Formula	Symmetry	Case	Method	Result
tetragonal Pt5SnGe	P4/mmm, tetragonal	-	ML-r2SCAN	density of electronic states at εF 0.137 per eV per atom
tetragonal LaYRhPd	P4mm, tetragonal	-	ML-r2SCAN	minimum Drude plasma frequency over polarization directions 4.56 eV
ScFeNiP2	I-4m2	-	ML-r2SCAN	imaginary part of the relative permittivity at 633 nm 16.7
monoclinic Tl3In2AgH8F20	P21/c, monoclinic	(10-2) surface	ML-r2SCAN+U	E − E_VBM of occupied surface states 0.168 eV